Learned estimates of DFT results for possibly hypothetical materials.

Calculations on Ho₂RhSi₃ in P6₃/mmc with ML-r2SCAN yield a ρ(300 K) of 35.4 μΩ-cm.
With ML-r2SCAN, we obtain for GaGeMn₂Sr in I4mm a ρ(300 K) of 72 μΩ-cm.
Calculations on cobalt monophosphide (CoP) in Pm-3m with ML-r2SCAN yield a ρ(300 K) of 24.4 μΩ-cm.
With ML-r2SCAN, we obtain for AuGa₁₃La₂W₃ in R3 a ρ(300 K) of 65 μΩ-cm.
With ML-r2SCAN, we obtain for AgSn2Bi3 in P3m1 a ρ(300 K) of 54 μΩ-cm.
Calculations on IrSr in Cmcm with ML-r2SCAN yield a ρ(300 K) of 25.1 μΩ-cm.
With ML-r2SCAN, we obtain for Au4InGa2 in Cmmm a ρ(300 K) of 18.6 μΩ-cm.
With ML-r2SCAN, we obtain for CdZr3N4 in I4/mmm a ρ(300 K) of 31.0 μΩ-cm.